Throughout this document, values are a machine-learned model's estimates of what the named functional would produce, not calculations or measurements. Some random noise has been added.

ML-r2SCAN predicts the segregation energy for one Nb atom in an interstitial position at the junction of SrSi (relaxed from COD 1538529) and Ge (100) (remark: an idealized interface) to be about -2.2 eV.
Within ML-r2SCAN, the segregation energy (negative when the best interface site is more stable than a site inside the semiconductor) for the Ag_i defect at the interface that Si (100) forms with Pd5B2 (remark: an idealized interface) comes to about -2.3 eV.
Turning to the Sc interstitial held at a cluster of three C substituted next to a vacancy in silicon, the ML-HSE06 interstitial binding energy (relative to the existing neutral cluster and a distant neutral interstitial, positive if bound) amounts to 5.8 eV.
ML-r2SCAN segregation energy (negative when the best interface site is more stable than a site inside the semiconductor) for the O_i defect at the Nb3Rh/Si (110) interface (remark: an idealized interface): -0.9 eV.
The predicted dopant segregation energy for the Te_Ge substitutional defect at the interface of a-PrYO3 on Ge (100) (remark: an idealized interface; a learned potential made the glass), using ML-r2SCAN, is about -3.7 eV.
The ML-HSE06 value of the binding energy (positive if they attract) (between neutral defects) for the chromium–magnesium complex (Cr<sub>i</sub>–Mg<sub>Ga</sub>) in GaP is 2.64 eV.
For the Pd (111)/polar orthorhombic hafnia-structured HfO2 (210) interface with O at an areal density of 10.5 nm^-2 (remark: this method failed a lab check: a work of adhesion's change between two substrates), ML-r²SCAN+rVV10 gives the separation energy per unit area (after relaxation, impurity kept on the side that minimizes the energy) as 1.00 J/m².
Estimated trapping energy (energy released when the neutral cluster binds one more neutral interstitial) for the defect in diamond cubic Si (Fd-3m) made by adding a single Zn interstitial to a vacant site bordered by two Ga in substitutional positions (ML-HSE06): 3.7 eV.
The ML-HSE06 pairing energy for neutral defects (positive if bound) for a pair made of a Hf interstitial defect and a Ti interstitial defect in aluminum arsenide (AlAs) is 0.7 eV.
When one Pt atom in an interstitial position at the junction of RhGa and Si (100) (remark: an idealized interface) is treated with ML-r2SCAN, the interface segregation energy (lowest-energy interface site minus semiconductor bulk site) is -2.5 eV.
Method: ML-r2SCAN; property: segregation energy (minimum dopant energy over interface sites minus its energy within the semiconductor); structure: the Li_i defect at an interface site in the Pt2Ge/Ge (100) stack (remark: an idealized interface); value: -1.38 eV.
We consider V-terminated SrVO3 (001) covered first with O at 0.33 monolayer coverage and then with Au (111) (remark: not checked against measurements), for which the ML-r2SCAN work of separation (relaxed, with the impurity staying on whichever surface gives the lower energy) is about 0.19 J/m².
If you need the binding energy of the complex (> 0 is attractive) for neutral defects for Na on Zr's site next to Pt on Zr's site in HfZrO4 (Pc, an ordered alloy), ML-HSE06 gives 0.67 eV.
For the solute segregation energy (energy with the dopant at its preferred interface site less that with it in the semiconductor) of the C_i defect at the Sr/Si (100) interface (remark: an idealized interface), ML-r2SCAN yields -2.5 eV.
For the W (110)/V-terminated V3Si (001) interface after the addition of 3.4e14 S atoms per square centimetre (remark: this method has passed no lab check, and failed one on pairs that react), the work of separation expected from ML-r²SCAN+rVV10 is 3.0 J/m².
For reference, the ML-r2SCAN work of separation after relaxation for Ir (001) in contact with Pd2Si (0001) across an interface containing C at a coverage of 0.93 ML (remark: not checked against measurements) is 1.6 J/m².
Note that the ML-HSE06 binding energy Eb for neutral defects (positive if bound) for vanadium on Si's site next to interstitial Li in diamond cubic Si (Fd-3m) is 0.91 eV.
ML-r2SCAN predicts the segregation energy (energy change on moving the dopant from inside the semiconductor to its most stable interface site) for an interface between a-Hf0.6Mg0.4O1.6 and Si (100) containing a single F interstitial (remark: an idealized interface; a learned potential made the glass) to be about -1.93 eV.
